{"compound": "Rh in Al at 400 K", "method": "ML-r²SCAN", "ΔG_seg (bulk → GB) [eV]": -0.5}